ML-r2SCAN predicts that the (111) surface of B2O3 (Pbcn) has an ionization energy of 8.16 eV.
ML-r2SCAN predicts that amorphous Si58Sc29Mo13 oxynitride with 14% N (remark: a learned potential made the glass) has a formation energy of -2.78 eV/atom.
ML-r2SCAN predicts that CaNa2F8 (I-4) has a bulk modulus of 39.7 GPa.
ML-r2SCAN gives the Ag_Pd + Pd_Ag antisite pair in PdAgF$_{6}$ (No. 2) (charge: 0) an energy to exchange two nearby atoms of 1.52 eV.
ML-r2SCAN+rVV10 gives CsDyS2 (R-3m) (remark: without LO-TO splitting) a highest zone-center phonon of 278 cm⁻¹.
ML-r2SCAN with hybrid band edges gives Sc$_{0.9}$Nd$_{0.1}$O$_{1.5}$ in contact with GaN (remark: a learned potential made the glass; this method failed a lab check; 4f levels left out) an electron barrier of 1.68 eV.
ML-r2SCAN+rVV10 with HSE06 band edges predicts that the FeAs$_{2}$(101)/SiSe$_{2}$(100) heterointerface has a valence offset (film less substrate) of 1.44 eV.
ML-r2SCAN+rVV10 gives B-type pentoxide-structured Ta$_{2}$O$_{5}$(111) covered by Rh(001) (remark: this method failed a lab check) a work of separation of 1.43 J/m².